Q: What does ML-r2SCAN give for Nd3PtO7 (Cmcm, no. 63)?
A: The ΔEf is -2.71 eV atom⁻¹.

Task: estimate the ML-r2SCAN with HSE06's shift result for a-La0.46Hf0.38Si0.16O0.56N0.806 (remark: a learned potential made the glass; this method failed a lab check).
Answer: predicted Tauc optical gap 3.17 eV

Q: What does an ML model of the study of adsorption in HSE06 (starting from r2SCAN's structures) give for the (10-17) face of MgSi2C2 (R-3m, no. 166)?
A: The Ead of H using HSE06 is -1.00 eV.

Task: estimate the ML-r2SCAN+rVV10 with HSE06 band edges result for an Al dopant on a S site in GeSeS (P21/c, no. 14) (in the growth that favours it most) (remark: further charges may be stable).
Answer: E_form (EF at midgap) 2.57 eV